Predictions of a model fitted to DFT for known or invented materials:

Crystal  Functional  Remark  n-type Schottky barrier height [eV]
film of DyH2(111) on BeS(110)  ML-r²SCAN+rVV10 with HSE06 band edges  this method failed a lab check; 4f levels left out  1.02
film of DyH2(111) on Cs2O(0001)  ML-r²SCAN+rVV10 with HSE06 band edges  this method failed a lab check; 4f levels left out  1.57
P63/mmc Ta2GaC(0001) on Pmn21 Cu2CdSiS4(110)  ML-r²SCAN+rVV10 with HSE06 band edges  this method failed a lab check  1.01
film of PrMg(110) on ZnRh2O4(111)  ML-r²SCAN+rVV10 with HSE06 band edges  this method failed a lab check; 4f levels left out  0.70
film of LiPd(10-10) on hexagonal ZnS(10-10) [4H polytype]  ML-r²SCAN+rVV10 with HSE06 band edges  this method failed a lab check  1.46
Pm-3m ScPt(110) on F-43m InP(110)  ML-r²SCAN+rVV10 with HSE06 band edges  this method failed a lab check  0.19
film of Mo3Si(111) on ZnGeAs2(101)  ML-r²SCAN+rVV10 with HSE06 band edges  this method failed a lab check  0.71
film of LaB6(111) on BiOI(001)  ML-r²SCAN+rVV10 with HSE06 band edges  this method failed a lab check  -0.60
film of MgAg(100) on Bi2Te2Se(0001)  ML-r²SCAN+rVV10 with HSE06 band edges  this method failed a lab check  -0.84
film of Co2Al9(101) on BeO(0001)A  ML-r²SCAN+rVV10 with HSE06 band edges  this method failed a lab check  4.37
film of TaB2(0001) on CdCl2(0001)  ML-r²SCAN+rVV10 with HSE06 band edges  this method failed a lab check  0.98
film of Co2AlSi2(0001) on AlP(110)  ML-r²SCAN+rVV10 with HSE06 band edges  this method failed a lab check  0.61
P63/mcm Zr5Al3C(10-10) on Fdd2 Ba3P4(010)  ML-r²SCAN+rVV10 with HSE06 band edges  this method failed a lab check  0.27
Cmmm Nb5B6(010) on R-3c InF3(10-14), fit 2  ML-r²SCAN+rVV10 with HSE06 band edges  this method failed a lab check  0.62
film of Au(100) on KYS2(10-14), coincidence cell 3  ML-r²SCAN+rVV10 with HSE06 band edges  this method failed a lab check  1.17
film of Bi(01-12) on AlInP2(100) [zincblende (110)]  ML-r²SCAN+rVV10 with HSE06 band edges  this method failed a lab check  1.18
Fm-3m TiN(100) on Cc Cu2SiS3(010)  ML-r²SCAN+rVV10 with HSE06 band edges  this method failed a lab check  1.36
film of Rh(100) on SrIn2P2(0001)  ML-r²SCAN+rVV10 with HSE06 band edges  this method failed a lab check  1.00
film of MoC(10-10) on BiOI(001)  ML-r²SCAN+rVV10 with HSE06 band edges  this method failed a lab check  0.32
film of TiSi2(111) (Fddd) on TlF(001), coincidence cell 3  ML-r²SCAN+rVV10 with HSE06 band edges  this method failed a lab check  0.87
film of RuB2(110) on BaZnOS(001)  ML-r²SCAN+rVV10 with HSE06 band edges  this method failed a lab check  1.75
film of Cd(0001) on GeSe(100)  ML-r²SCAN+rVV10 with HSE06 band edges  this method failed a lab check  0.48
film of Pt(100) on KZnF3(100)  ML-r²SCAN+rVV10 with HSE06 band edges  this method failed a lab check  3.64
film of PdCoO2(01-12) on BaTe3(100)  ML-r²SCAN+rVV10 with HSE06 band edges  this method failed a lab check  0.64
film of HoRh(111) on RbLaO2(10-14)  ML-r²SCAN+rVV10 with HSE06 band edges  this method failed a lab check; 4f levels left out  1.20
film of Pt(111) on MgCl2(0001)  ML-r²SCAN+rVV10 with HSE06 band edges  this method failed a lab check  3.21
Fm-3m ZrN(100) on Pbca ZnSb(001)  ML-r²SCAN+rVV10 with HSE06 band edges  this method failed a lab check  0.47
film of TaO2(110) on rhombohedral MoS2(0001)  ML-r²SCAN+rVV10 with HSE06 band edges  this method failed a lab check  0.38
film of TiRu(100) on ScAlN2(010) [wurtzite (10-10)]  ML-r²SCAN+rVV10 with HSE06 band edges  this method failed a lab check  1.73
film of RuAl(100) on rhombohedral InSe(0001)  ML-r²SCAN+rVV10 with HSE06 band edges  this method failed a lab check  0.52
film of As(0001) on InP(110)  ML-r²SCAN+rVV10 with HSE06 band edges  this method failed a lab check  0.32
Cmcm ZrSi(111) on Pmc21 AlGaN2(010) [wurtzite (10-10)]  ML-r²SCAN+rVV10 with HSE06 band edges  this method failed a lab check  1.77